## Pr(HCO₂)₃ (space group R3m)
ML-r2SCAN results
highest piezoelectric harvester figure of merit: 2.3 GPa